Estimates, from a fitted model

Columns: ML-estimated bandgap [electron volts]; ML-estimated incompressibility [GPa]; ML-estimated heat of formation [eV/atom]
GaNdSe3: 1.71, 60, -1.49
BaAlYbS4: 2.59, 48, -2.06
Sr4Sc2Fe3Mo9O28: 0.58, 160, -2.45
Ag₀.₀₀₅Cu₀.₄₉₅GePb₁.₇₅S₄: 1.54, 39, -0.49
TlCrCuHO₅: 1.83, 60, -1.31
Rb₁₈Hg₂C₃Br₇N₉ (C2/c, no. 15): 2.62, 18, -0.85
POI: 2.88, 13, -0.86
ZnHgGeSe₄: 1.65, 42, -0.47
MoI0.06Br1.94O2 (Cc): 1.75, 20, -1.31
YIO: 4.64, 38, -3.02
GeC₈N₆: 4.83, 14, 0.42
AsTeI₂F₆: 2.53, 13, -1.58
InAs₃: 0.58, 49, -0.09
Ga₀.₉₈Sb₁.₀₂Se₀.₀₃: 0.68, 56, -0.22
Al₀.₁₃₅Ga₀.₃₆₅In₀.₅P₀.₉₄As₀.₀₆: 2.00, 76, -0.45
SrZnBiH: 0.62, 42, -0.54
CsAg: 2.31, 9, 0.00
BaGa₁.₉₆Zr₀.₀₄SiS₆: 3.61, 43, -1.31
Bi0.79Y0.21FeO3: 2.07, 130, -1.78
Ba₂.₉₅Sr₀.₀₅CaTa₂O₉: 4.33, 130, -3.38
Lu₃Ga₉PdS₁₉: 2.15, 48, -1.19
In₀.₂Ga₁.₈HgSe₄: 1.89, 40, -0.61
CeY₀.₀₅Sc₀.₉₅O₃: 3.31, 170, -3.91
Li₂Ga₁.₉₇GeSb₀.₀₃S₆: 3.57, 36, -0.99